Estimates for ideal, clean interfaces

Fm-3m HfN(100) on Fm-3m RbBr(100) by estimated r²SCAN+rVV10 (remark: this method failed a lab check: work of separation) → ideal work of separation (W$_{sep}$) 0.4 J m⁻²
P21/c Co2Al9(101) on Pbcn Mo2C(101) by estimated r²SCAN+rVV10 → ideal work of separation (W$_{sep}$) 3.72 J m⁻²
tetragonal Zr$_3$Ge(100) on a tetragonal InBi(001) substrate by estimated r²SCAN+rVV10 → ideal work of separation (W$_{sep}$) 2.12 J m⁻²
Pnma PtSi(101) on Cmcm NbB(111) by estimated r²SCAN+rVV10 → ideal work of separation (W$_{sep}$) 3.62 J m⁻²
CuAu-type NbIr(110) on a tetragonal Cu$_2$ZnSnSe$_4$(100) substrate by estimated r²SCAN+rVV10 (remark: this method failed a lab check: work of separation) → ideal work of separation (W$_{sep}$) 2.87 J m⁻²
cubic HfRu(110) on a hexagonal MoP(10-10) substrate by estimated r²SCAN+rVV10 → ideal work of separation (W$_{sep}$) 4.16 J m⁻²
cubic Nb$_3$Pt(100) on a hexagonal YSi$_2$(10-11) substrate by estimated r²SCAN+rVV10 → ideal work of separation (W$_{sep}$) 3.57 J m⁻²
L12 NbRh$_3$(111) on a cubic Si(100) substrate by estimated r²SCAN+rVV10 (remark: this method failed a lab check: work of separation) → ideal work of separation (W$_{sep}$) 3.74 J m⁻²
TiSi$_2$(001) (Fddd) on a hexagonal PtSb(10-10) substrate by estimated r²SCAN+rVV10 → ideal work of separation (W$_{sep}$) 1.6 J m⁻²
α-SrTa$_2$O$_6$(100) on a cubic GaP(110) substrate by estimated r²SCAN+rVV10 → ideal work of separation (W$_{sep}$) 1.05 J m⁻²
β-DyH$_2$(111) on a tetragonal Pt$_2$Si(100) substrate by estimated r²SCAN+rVV10 → ideal work of separation (W$_{sep}$) 2.65 J m⁻²
1T-PtTe$_2$(0001) on a cubic RuAl(111) substrate by estimated r²SCAN+rVV10 → ideal work of separation (W$_{sep}$) 3.08 J m⁻²
P-3m1 Ni2In3(10-10) on P21 HfZrO4(10-2) [ferroelectric hafnia (210)] by estimated r²SCAN+rVV10 (remark: this method failed a lab check: work of separation) → ideal work of separation (W$_{sep}$) 1.17 J m⁻²
hexagonal Co(10-11) on a cubic CsAu(110) substrate by estimated r²SCAN+rVV10 (remark: this method failed a lab check: work of separation) → ideal work of separation (W$_{sep}$) 1.29 J m⁻²
cubic Ar(111) on a rhombohedral RbTbSe$_2$(0001) substrate by estimated r²SCAN+rVV10 → ideal work of separation (W$_{sep}$) 0.08 J m⁻²
orthorhombic HfSi$_2$(010) on a hexagonal Cd(10-10) substrate by estimated r²SCAN+rVV10 → ideal work of separation (W$_{sep}$) 2.11 J m⁻²
hexagonal Cd(0001) on a tetragonal ZnGeP$_2$(110) substrate by estimated r²SCAN+rVV10 (remark: this method failed a lab check: work of separation) → ideal work of separation (W$_{sep}$) 0.9 J m⁻²
rhombohedral TiNb$_3$O$_6$(10-11) on a cubic MgSe(100) substrate by estimated r²SCAN+rVV10 → ideal work of separation (W$_{sep}$) 0.99 J m⁻²
tetragonal Ta$_3$B$_2$(110) on a trigonal BaMg$_2$Bi$_2$(0001) substrate by estimated r²SCAN+rVV10 (remark: this method failed a lab check: work of separation) → ideal work of separation (W$_{sep}$) 1.85 J m⁻²
tetragonal SrAu$_2$O$_4$(112) on a tetragonal BAsO$_4$(100) substrate by estimated r²SCAN+rVV10 → ideal work of separation (W$_{sep}$) 1.24 J m⁻²
rhombohedral TlSbTe$_2$(01-12) on a cubic Ge(111) substrate by estimated r²SCAN+rVV10 → ideal work of separation (W$_{sep}$) 1.07 J m⁻²
Pd(111) on YTaO4(010) (M′-fergusonite structure) by estimated r²SCAN+rVV10 (remark: this method failed a lab check: a work of adhesion's change between two substrates) → separation work 0.82 J m⁻²
Fd-3m LaPt2(110) on Fm-3m K2Pt(110) by estimated r²SCAN+rVV10 (remark: this method failed a lab check: work of separation) → ideal work of separation (W$_{sep}$) 1.48 J m⁻²
face-centered cubic Pb(100) on a cubic YZn(100) substrate by estimated r²SCAN+rVV10 → ideal work of separation (W$_{sep}$) 2.2 J m⁻²